ML estimates (not simulated directly)

Q: What does ML-r2SCAN give for the (10-10) face of chlorapatite (Ca5ClO12P3) (space group P63/m) (from the bulk band edges)?
A: The electron affinity is 0.3 eV.

Q: What does ML-HSE06 give for cubic barium telluride(210) surface (space group Fm-3m) (from the bulk band edges)?
A: The electron affinity is 2.5 eV.

Q: What does ML-r2SCAN give for the (100) surface of Sn3O4 (space group P21/c) (from the bulk band edges)?
A: The electron affinity is 3.2 eV.

Task: estimate the ML-r2SCAN result for rhombohedral CuMnN2(01-18) surface (space group R-3m) (from the bulk band edges).
Answer: electron affinity 4.9 eV